ML estimates for materials that may not exist (not simulated directly).

[ML-DD-RSH-CAM with spin-orbit coupling] Cd8SbAsP2I4 (No. 1): estimated band gap = 1.95 eV
[ML-r²SCAN with HSE06 band edges] CaMg3SiN4 (No. 88), N vacancy (VN) (remark: further charges may be stable): (+/0) CTL above the VBM = 3.41 eV
[ML-r²SCAN+rVV10 with HSE06 band edges] trigonal La2O2S (01-11) covered by cubic Ag (100) (remark: this method failed a lab check): barrier height Φ_Bn = 1.51 eV
[ML-r²SCAN] SrTe3O8 (No. 15): enthalpy of formation = -1.53 eV/atom
[ML-optB86b-vdW] HgSbN (No. 156): enthalpy of formation = 0.19 eV/atom
[ML-r²SCAN] LaScTiPt2 (I-4m2): bare plasma frequency ω_pl = 2.88 eV
[ML-r²SCAN+rVV10 with HSE06 band edges] Pm-3m MgAu(110) on Pa-3 FeS2(100) (remark: this method failed a lab check): barrier height Φ_Bn = 0.45 eV
[ML-r²SCAN, from the Fermi surface] LaGaAl (P-6m2): mean intraband plasma frequency = 3.99 eV
[ML-r²SCAN with HSE06 band edges] Ta2Si on GaN(10-10) (remark: this method failed a lab check): barrier height Φ_Bn = 0.73 eV
[ML-r²SCAN+rVV10 with HSE06 band edges] P42/mnm TiO2(100) on F-43m LiZnN(110): VBM of TiO2 relative to LiZnN = -2.32 eV
[ML-r²SCAN+rVV10] Sc (0001) in contact with ZrO2 (110) (polar orthorhombic hafnia type) (remark: this method failed a lab check): interfacial work of separation = 2.51 J/m²
[ML-r²SCAN+rVV10] VN (100) contact to single-layer SnS: unrelaxed W_sep = 0.66 J/m²
[ML-r²SCAN] amorphous Si96Ta4 oxide (remark: a learned potential made the glass): form. energy = -2.92 eV/atom
[ML-r²SCAN] glassy Ge37In30Te33 (remark: a learned potential made the glass): ε_s = 29.5
[ML-HSE06+SOC] InAsSb (Sb content 12.5%)/AlAsSb (Sb content 68.75%) heterojunction, strained to InP (001) (remark: this method failed a lab check): CBM of AlAs0.3125Sb0.6875 relative to InAs0.875Sb0.125 = 1.06 eV
[ML-r²SCAN on a learned potential's paths] Li2GeS3 (No. 36), vacancy-mediated Li self-diffusion, ion charge: 1, path: the easiest: migration barrier = 0.46 eV
[ML-r²SCAN] ZrNi2Ga/AlN (10-10) stack: specific interface energy γ_i = 1.61 J/m²
[ML-r²SCAN] SrHg3PdO6 (No. 167): electron effective mass m* = 1.65 m_0
[ML-r²SCAN with HSE06 band edges] InGaN2 (No. 26), substitutional Mn on the In site (MnIn) (remark: further charges may be stable): acceptor ionization energy (0/−) = 1.52 eV
[ML-r²SCAN+rVV10 with HSE06 band edges] P-6m2 TaN(10-11) on F-43m GaN(110) (remark: this method failed a lab check): barrier height Φ_Bn = 0.61 eV
[ML-r²SCAN] ScMgPd2(100) surface (No. 225): work function = 4.08 eV
[an ML model of a dielectric-dependent hybrid+SOC] BaHf0.5Sn0.5O3/Ca0.5Pb0.5HfO3 heterojunction, strained to BiYO3 (001) (remark: this method failed a lab check): VBM of BaHf0.5Sn0.5O3 relative to Ca0.5Pb0.5HfO3 = -1.29 eV
[ML-r²SCAN with hybrid band edges] amorphous Al2Ti2O7/single-layer MoTe2 gate stack (remark: a learned potential made the glass; this method failed a lab check): CBM of Al2Ti2O7 relative to MoTe2 = 0.39 eV
[ML-r²SCAN] Dy6Ni2Sn (No. 71): bare plasma frequency ω_pl = 1.69 eV
[ML-r²SCAN] PdPtAl(001) surface (No. 5): work function = 4.79 eV
[ML-r²SCAN] BF3 (No. 63): electronic part of the relative permittivity (ε_el) = 1.86
[ML-HSE] BaZrSe4O11 (No. 7): estimated band gap = 5.05 eV
[ML-r²SCAN with HSE06 band edges] Sr2Mg3F10 (No. 12), substitutional Te on the F site (TeF) (remark: further charges may be stable): acceptor ionization energy (0/−) = 5.09 eV
[ML-r²SCAN+rVV10] glassy Zr0.92Ta0.08O2.04 (remark: a learned potential made the glass): tensile modulus = 137 GPa
[ML-r²SCAN+rVV10] Ca3RuS8F4 (No. 2): hole effective mass = 4.6 m_0
[ML-r²SCAN] glassy SiSrYOxNy (Si:Sr:Y = 70:16:14, O:N = 95:5) (remark: a learned potential made the glass): form. energy = -3.01 eV/atom
[ML-r²SCAN+rVV10] RbNiPS4 (No. 140) (remark: without LO-TO splitting): highest optical phonon frequency at Γ = 607 cm⁻¹